Task: estimate the ML-HSE06 result for Cs₂KSb in F4̄3m.
Answer: predicted band gap 1.45 eV

Task: estimate the ML-GW (G₀W₀@r2SCAN) result for Pb₅Sn₃Ti₂O₁₅ in Cmm2.
Answer: predicted band gap 3.55 eV

Q: What does ML-HSEsol give for Cd4OSe3 in P-43m?
A: The predicted band gap is 0.79 eV.

Task: estimate the ML-HSE06 result for Cd₃InPd₃Au in R3̄m.
Answer: predicted band gap 0.00 eV

Q: What does ML-HSE06 give for Ag2MoSe4 in P1?
A: The predicted band gap is 1.04 eV.

Task: estimate the ML-HSE06 result for La2ScInO6 in R-3c.
Answer: predicted band gap 5.75 eV

Q: What does ML-HSE06 give for CuRh3As2Se2 in Cmm2?
A: The predicted band gap is 0.00 eV.

Task: estimate the ML-QSGW result for Cs₉GaCoN₉O₅F₄ in P1̄.
Answer: predicted band gap 5.63 eV